Approximate values from a learned model for real and hypothetical materials.

We ran ML-r2SCAN+rVV10 on amorphous 51GeO₂–49ZrO₂ (mol%) (remark: a learned potential made the glass) and found that its Young's modulus is 94 GPa. We ran ML-r2SCAN+rVV10 on amorphous 65.6SiO₂–17.7TiO₂–12.5CaO–4.2B₂O₃ (mol%) (remark: a learned potential made the glass) and found that its Young's modulus is 62 GPa. We ran ML-r2SCAN+rVV10 on a-In₃₄Ga₉Se₅₇ (remark: a learned potential made the glass) and found that its Young's modulus is 37 GPa. When Cu₄₁Zr₂₄W₃₅ metallic glass is calculated with ML-r2SCAN (remark: a learned potential made the glass; the modulus is about 15% above a fully relaxed glass's), the Young's modulus is 116 GPa. When a-Ge₁₃Se₅₄Te₃₃ is calculated with ML-r2SCAN+rVV10 (remark: a learned potential made the glass), the Young's modulus is 16 GPa. We ran ML-r2SCAN+rVV10 on amorphous 70.9Al₂O₃–29.1WO₃ (mol%) (remark: a learned potential made the glass) and found that its Young's modulus is 122 GPa. When a-C₈₄H₁₆ (ρ = 1.914 g/cm³) is calculated with ML-r2SCAN+rVV10 (remark: a learned potential made the glass), the Young's modulus is 178 GPa. When amorphous Pb37In26Ge21S16 oxide is calculated with ML-r2SCAN+rVV10 (remark: a learned potential made the glass), the Young's modulus is 43 GPa. When a-Ge₁₅As₆Te₇₉ is calculated with ML-r2SCAN+rVV10 (remark: a learned potential made the glass), the Young's modulus is 19 GPa. When amorphous Zn61Sn16In15Ge8 oxide is calculated with ML-r2SCAN+rVV10 (remark: a learned potential made the glass), the Young's modulus is 102 GPa. When Co₇₆Nb₂₄ metallic glass is calculated with ML-r2SCAN (remark: a learned potential made the glass; the modulus is about 15% above a fully relaxed glass's), the Young's modulus is 157 GPa. When amorphous 65.1SnO₂–14.3K₂O–20.6MgO (mol%) is calculated with ML-r2SCAN+rVV10 (remark: a learned potential made the glass), the Young's modulus is 83 GPa.